Machine-learning estimates, not calculations

## cubic NbRh3 (111) deposited on hexagonal NbAu2 (10-10)
ML-r2SCAN+rVV10 results
work of separation W_sep: 5.24 J/m2

## hexagonal PdTe (10-10) deposited on cubic Cr (100)
ML-r2SCAN+rVV10 results
work of separation W_sep: 2.46 J/m2